Machine-learning estimates, not calculations

formula & symmetry & case & theory & remark & result \\
\hline
monoclinic HfO2 & P21/c & In on Hf's site next to a vacancy of Hf & ML-HSE & shallow levels aren't counted & E(1+/0) - E$_{VBM}$ 0.66 eV \\
4H-CSi & - & defect pair of Co at an interstitial site and Si-site Sc & surrogate HSE & - & E$_{bind}$ (isolated defects minus complex) for (Sc$_{\mathrm{Si}}$-Co$_{\mathrm{i}}$)$^{×}$ formed from Sc$_{\mathrm{Si}}$′ + Co$_{\mathrm{i}}^{•}$ 1.01 eV \\